Calculated results with some random noise added

monoclinic HfO2, Ca in place of one Hf atom paired with Lu in place of one Hf atom
functional: approximate HSE06
remark: the host may rearrange around Ca_Hf–Lu_Hf(+2); the host may rearrange around Ca_Hf(0)
binding energy (positive if they attract) (Ca_Hf(0) + Lu_Hf(+1) + h⁺ → Ca_Hf–Lu_Hf(+2)): 1.04 eV